CaMoO4 in P21/c / ML-HSE06 hybrid DFT / predicted energy band gap: 5.66 eV
Ga3SBr7 in P3m1 / ML-HSE06 hybrid DFT / predicted energy band gap: 3.36 eV
PrNiSO in Pc / ML-HSE06 hybrid DFT (remark: 4f levels left out) / predicted energy band gap: 1.42 eV
CaAlSiN3 in Pmn21 / ML-HSE06 hybrid DFT / predicted energy band gap: 4.59 eV
vanadium nickel phosphide (V2NiP5) in Cmcm / ML-HSE06 hybrid DFT / predicted energy band gap: 0.00 eV
Ag2CdSiO4 in I-42m / ML-HSE06+D3 / predicted energy band gap: 1.49 eV
RaZnH(BO3) in P-6 / ML-HSE06 hybrid DFT / predicted energy band gap: 4.81 eV
Zn2In2SeS4 in P-3m1 / ML-HSE06 hybrid DFT / predicted energy band gap: 0.65 eV
LiSb5O13 in Cmcm / ML-HSE06 hybrid DFT / predicted energy band gap: 2.69 eV
lutetium telluride (Lu4Te5) in I4/m / ML-HSE06 hybrid DFT / predicted energy band gap: 0.00 eV
barium yttrium cobalt oxide (Ba6Y2Co4O15) in Pbca / ML-HSE06 hybrid DFT / predicted energy band gap: 3.11 eV
lanthanum dysprosium protactinium oxide (LaDyPa2O8) in P1 / ML-HSE06 hybrid DFT (remark: 4f levels left out) / predicted energy band gap: 4.53 eV